Estimated by a model fitted to DFT

When substitutional Ge on the Si sublattice paired with a C vacancy in 3C-SiC is calculated with surrogate HSE06, the binding energy for Ge_Si(0) + v_C(+2) → Ge_Si–v_C(+2) is 0.43 eV.
When Al substituting for Hf adjacent to an extra N atom between lattice sites in monoclinic HfO2 is calculated with surrogate HSE06 (remark: shallow levels aren't counted), the +1/0 thermodynamic level (from VBM) is 2.59 eV.
When a nearest-neighbor pair of a sodium interstitial and the oxygen vacancy in corundum (Al2O3) is calculated with ML-estimated HSE06, the binding energy in the neutral charge state is 2.44 eV.
When Br interstitial [+1] in CdTe (zinc-blende) is calculated with estimated r2SCAN, the energy barrier for diffusion (excluding formation) is 0.6 eV.
When a nearest-neighbor pair of Y on the Zr site and a Sb_Zr substitution in monoclinic ZrO2 is calculated with ML-HSE06 (remark: shallow levels aren't counted), the transition level above valence band (0/-2) is 3.76 eV.
When a nearest-neighbor pair of interstitial iron and an In_Ge substitution in alpha-quartz GeO2 (P3121) is calculated with surrogate HSE06, the Fermi-level-dependent binding energy at mid-gap is 1.36 eV.
We ran ML-estimated r2SCAN on Y(i) [+3] in Ga2O3 (C2/m) (β-phase) and found that its migration energy is 1.09 eV.
When Ta substituting for Ga beside Si substituting for Ga in wurtzite GaN (P63mc) is calculated with ML-predicted HSE06, the binding energy evaluated at mid-gap is -0.84 eV.